Estimates from a network trained on simulations for known or invented materials

With ML-r2SCAN+rVV10, we obtain for amorphous TaC (atomic ratio Ta:C = 62:38, density 2.433 g/cm³) (remark: a learned potential made the glass) an energy of formation of -0.17 eV per atom.
With ML-r2SCAN+rVV10, we obtain for amorphous Hf26.4Al4.9Lu3.5O65.3 (remark: a learned potential made the glass) an energy of formation of -3.68 eV per atom.
With ML-r2SCAN+rVV10, we obtain for amorphous SiAsSbSe (atomic ratio Si:As:Sb:Se = 14:25:31:30) (remark: a learned potential made the glass) an energy of formation of -0.07 eV per atom.
With ML-r2SCAN+rVV10, we obtain for amorphous Ge29.1Zn6.4O64.5 (remark: a learned potential made the glass) an energy of formation of -1.69 eV per atom.